Task: estimate the ML-DFT-r2SCAN result for Sr2CaWO6 (space group Pmmn).
Answer: formation energy per atom -3.02 eV/atom

Q: What does ML-DFT-HSE06 give for the (011) face of Tl$_{2}$YScTe$_{4}$ (space group P2/m, no. 10) (from the bulk band edges)?
A: The ionisation energy is 4.21 eV.

Q: What does ML-DFT-r2SCAN give for Y2Pd6As3 (space group P-62m)?
A: The bulk modulus K is 130 GPa.

Task: estimate the ML-r2SCAN+rVV10 result for the Cr (110)–litharge-structured SnO (001) interface (remark: this method failed a lab check).
Answer: reversible work per unit area to separate the interface into two free surfaces 1.60 J m-2

Q: What does ML-DFT-r2SCAN give for CaSnP$_{2}$ (space group P1, no. 1)?
A: The effective mass of holes is 0.76 m_e.

Task: estimate the ML-DFT-r2SCAN result for amorphous Fe73W15B12 (remark: a learned potential made the glass).
Answer: formation energy per atom (E$_{form}$) 0.18 eV/atom

Q: What does ML-r2SCAN with hybrid band edges give for an InAs channel with an Y$_{2}$O$_{3}$ dielectric (remark: a learned potential made the glass; this method failed a lab check)?
A: The conduction band offset (Y$_{2}$O$_{3}$ relative to InAs) is 3.05 eV.

Q: What does ML-r2SCAN+rVV10 give for the Au (111)–CuAl2-structured W$_{2}$B (101) interface (remark: this method failed a lab check)?
A: The reversible work per unit area to separate the interface into two free surfaces is 3.47 J m-2.

Task: estimate the ML-r2SCANh result for GaB15Se16 (space group Cm) (remark: without LO-TO splitting).
Answer: highest optical phonon frequency at Γ 990 cm-1

Q: What does ML-DFT-r2SCAN give for LuLaAs$_{2}$ (space group R-3m, no. 166)?
A: The bulk modulus K is 77 GPa.

Q: What does ML-DFT-r2SCAN give for CaZnO2 (space group P3121) (at 300 K)?
A: The lattice thermal conductivity κ$_{pure}$ of isotopically pure material is 2.89 W/m-K.

Q: What does ML-DFT-r2SCAN give for the (0001) surface of Mg2Ga7 (space group R-3m)?
A: The work function φ is 4.04 eV.

Task: estimate the ML-DFT-r2SCAN result for LiY(BH$_{4}$)$_{4}$ (space group C222$_{1}$, no. 20) (remark: without LO-TO splitting).
Answer: highest optical phonon frequency at Γ 2607 cm-1

Task: estimate the ML-DFT-r2SCAN result for the hafnium–germanium anti-site defect pair in HfMn$_{6}$Ge$_{6}$ (space group P6/mmm, no. 191) (charge: 0).
Answer: defect formation energy E$_{form}$ of a closely spaced antisite pair 2.50 eV

Task: estimate the ML-DFT-r2SCAN result for the Al$_{2}$O$_{3}$–crystalline Nb$_{3}$TiN$_{4}$ interface, interfacial oxygen 2 nm⁻² (remark: a learned potential made the glass).
Answer: W$_{sep}$ (unrelaxed) 2.91 J m-2

Q: What does ML-DFT-r2SCAN give for the (0001) face of PdHfF$_{6}$ (space group R-3, no. 148) (from the bulk band edges)?
A: The ionisation energy is 8.47 eV.